CrLaS3 (Pnma)
functional: ML-DFT (r2SCAN)
hole polaron effective mass: 0.8 m_e

CaTlRbF4 (I4_1/a)
functional: ML-DFT (r2SCAN)
predicted band gap including spin-orbit coupling: 4.6 eV

Bi2Ge2S7 (P1)
functional: ML-r2SCAN+rVV10
C66: 14 GPa

Bi3In7Nb2Sc5N5 (C2/c)
functional: ML-DFT (r2SCAN)
rms electron group velocity at EF: 5.5 ×10⁵ m/s

Dy2Ge3O9 (P-1)
functional: ML-r2SCAN+U shifted to the HSE06 gap
V-number: 52

LaMnZn2Cu2Au11 (Pnc2)
functional: ML-DFT (r2SCAN)
average interband dielectric loss factor ε″ over the 800–2500 nm band: 53

Pt2LaSbP (P4/nmm)
functional: ML-DFT (r2SCAN)
imaginary dielectric function ε2 (interband only) at 0.75 eV: 36

InNbLaN3 (P4_1)
functional: ML-DFT (r2SCAN)
density: 6.2 g cm⁻³

W2Hf3Sc (P-62m)
functional: ML-DFT (r2SCAN)
percentage of solar radiation absorbed by an opaque slab: 42 %

Ga2RhIrNi2Mn2 (P-3m1)
functional: ML-DFT (r2SCAN)
shear-wave speed cs: 2.4 km s⁻¹

Bi3Ca8SbN2 (P-42m)
functional: ML-r2SCAN+rVV10
reflectance (λ = 450 nm): 37 %

Ni(111) deposited on calcite-type CaCO3(10−14)
functional: ML-r2SCAN+rVV10
remark: this method failed a lab check
θc: 134 °

Tl(0001) deposited on zircon-type ZrSiO4(101)
functional: ML-r2SCAN+rVV10
remark: this method failed a lab check
θc: 59 °

HgCuNa4P4O14 (P2_1/c)
functional: ML-DFT (r2SCAN)
hole effective mass along the c axis: 11 m_e

BiRb (P2_1/c)
functional: ML-r2SCAN+rVV10
density: 5.5 g cm⁻³

CrScSr3Te2S4 (Cmcm)
functional: ML-hybrid DFT (HSE06)
below-gap reflectance: 0.20

Ti3AlN2 MAX phase
functional: ML-DFT (r2SCAN)
bulk modulus B: 194 GPa

PH10NO2F12 (P2_1/m)
functional: ML-DFT (r2SCAN)
Eg (r2SCAN, no SOC): 5.7 eV

Ir5Cu4Ag (P4/mmm)
functional: ML-DFT (r2SCAN)
C44: 113 GPa

Ba3In2Ge3 (P63/mmc)
functional: ML-DFT (r2SCAN)
imaginary dielectric function ε2 (interband only) at 5 eV: 6.1

MnTa5Sb2 (I4/mcm)
functional: ML-DFT (r2SCAN)
ε1 at 633 nm: 3

Al3NiFe3Mn (R-3m)
functional: ML-DFT (r2SCAN)
maximum spin moment within an atomic sphere: 3.2 μ_B

PtAsSb (P2_1)
functional: ML-hybrid DFT (HSE06)
predicted band gap including spin-orbit coupling: 0.2 eV

HfGa2O5 (Cmcm)
functional: ML-DFT (r2SCAN)
vibrational free energy F_vib at T = 600 K: -44 meV per atom